Within ML-r²SCAN, the (112) facet of ZrAl$_{2}$B$_{4}$ (Immm, orthorhombic) is found to have an electron work function of 4.20 eV.

The (111) facet of Fe$_{3}$Ni$_{13}$ (Im$\bar{3}$m, cubic) was studied in ML-r²SCAN, where its electron work function equals 4.96 eV.

Within ML-r2SCAN+rVV10, the (001) facet of ScCu (P4/nmm, tetragonal) is found to have an electron work function of 4.03 eV.

Within ML-r2SCAN+rVV10, the (10$\bar{1}$) facet of PdScAlTe$_{5}$ (P$\bar{1}$, triclinic) is found to have an electron work function of 5.25 eV.